| compound | functional | remark | formation energy per atom [eV per atom] |
|---|---|---|---|
| (Nb$_{2}$O$_{5}$)$_{0.457}$(SnO$_{2}$)$_{0.425}$(Ga$_{2}$O$_{3}$)$_{0.118}$ glass | ML-r2SCAN+rVV10 | a learned potential made the glass | -2.5 |
| (In$_{2}$O$_{3}$)$_{0.835}$(SnO$_{2}$)$_{0.11}$(SiO$_{2}$)$_{0.055}$ glass | ML-r2SCAN+rVV10 | a learned potential made the glass | -1.8 |
| (Ta$_{2}$O$_{5}$)$_{0.43}$(HfO$_{2}$)$_{0.281}$(Bi$_{2}$O$_{3}$)$_{0.133}$(TiO$_{2}$)$_{0.156}$ glass | ML-r2SCAN+rVV10 | a learned potential made the glass | -3.0 |
| amorphous As22Si16Ge5Te57 | ML-r2SCAN+rVV10 | a learned potential made the glass | 0.1 |
| Hf$_{0.58}$Nb$_{0.42}$O$_{1.5}$N$_{0.474}$ glass | ML-r2SCAN+rVV10 | a learned potential made the glass | -2.9 |
| amorphous Ge53P28Te19 | ML-r2SCAN+rVV10 | a learned potential made the glass | 0.1 |
| (SiO$_{2}$)$_{0.595}$(Ta$_{2}$O$_{5}$)$_{0.209}$(ZrO$_{2}$)$_{0.139}$(Y$_{2}$O$_{3}$)$_{0.057}$ glass | ML-r2SCAN+rVV10 | a learned potential made the glass | -3.1 |
| (ZnO)$_{0.837}$(Ga$_{2}$O$_{3}$)$_{0.105}$(P$_{2}$O$_{5}$)$_{0.058}$ glass | ML-r2SCAN+rVV10 | a learned potential made the glass | -1.8 |
| amorphous Al34Si31B18La17 oxynitride with 30% N | ML-r2SCAN+rVV10 | a learned potential made the glass | -2.5 |
| (Al$_{2}$O$_{3}$)$_{0.504}$(HfO$_{2}$)$_{0.316}$(SiO$_{2}$)$_{0.18}$ glass | ML-r2SCAN+rVV10 | a learned potential made the glass | -3.3 |
| amorphous Fe46B37Zr17 | ML-r²SCAN | a learned potential made the glass | -0.2 |
| (ZrO$_{2}$)$_{0.7}$(SiO$_{2}$)$_{0.23}$(BaO)$_{0.07}$ glass | ML-r2SCAN+rVV10 | a learned potential made the glass | -3.5 |
| (TiO$_{2}$)$_{0.494}$(Al$_{2}$O$_{3}$)$_{0.205}$(ZrO$_{2}$)$_{0.301}$ glass | ML-r2SCAN+rVV10 | a learned potential made the glass | -3.4 |
| (Ta$_{2}$O$_{5}$)$_{0.531}$(SrO)$_{0.438}$(Ga$_{2}$O$_{3}$)$_{0.031}$ glass | ML-r2SCAN+rVV10 | a learned potential made the glass | -3.1 |
| (ZrO$_{2}$)$_{0.613}$(TiO$_{2}$)$_{0.312}$(Bi$_{2}$O$_{3}$)$_{0.075}$ glass | ML-r2SCAN+rVV10 | a learned potential made the glass | -3.3 |
| (Nb$_{2}$O$_{5}$)$_{0.307}$(TiO$_{2}$)$_{0.418}$(WO$_{3}$)$_{0.275}$ glass | ML-r2SCAN+rVV10 | a learned potential made the glass | -2.8 |
| Mo$_{29}$Si$_{35}$C$_{26}$N$_{10}$ glass (at.%, 2.167 g/cc) | ML-r2SCAN+rVV10 | a learned potential made the glass | 0.1 |
| Si$_{0.75}$Ge$_{0.14}$B$_{0.11}$O$_{1.32}$N$_{0.417}$ glass | ML-r2SCAN+rVV10 | a learned potential made the glass | -2.2 |
| (TiO$_{2}$)$_{0.63}$(Nb$_{2}$O$_{5}$)$_{0.281}$(B$_{2}$O$_{3}$)$_{0.089}$ glass | ML-r2SCAN+rVV10 | a learned potential made the glass | -3.0 |
| glassy Fe$_{37}$Y$_{25}$B$_{24}$P$_{14}$ (at.%) | ML-r²SCAN | a learned potential made the glass | -0.3 |
| amorphous Hf48Si48Al4 oxide | ML-r2SCAN+rVV10 | a learned potential made the glass | -3.3 |
| Al$_{0.4}$Sc$_{0.39}$Si$_{0.21}$O$_{0.642}$N$_{0.642}$ glass | ML-r2SCAN+rVV10 | a learned potential made the glass | -2.4 |
| Nb$_{34}$Ge$_{11}$Te$_{55}$ glass (at.%) | ML-r2SCAN+rVV10 | a learned potential made the glass | -0.3 |
| (TeO$_{2}$)$_{0.721}$(Sc$_{2}$O$_{3}$)$_{0.116}$(BaO)$_{0.116}$(Al$_{2}$O$_{3}$)$_{0.047}$ glass | ML-r2SCAN+rVV10 | a learned potential made the glass | -1.9 |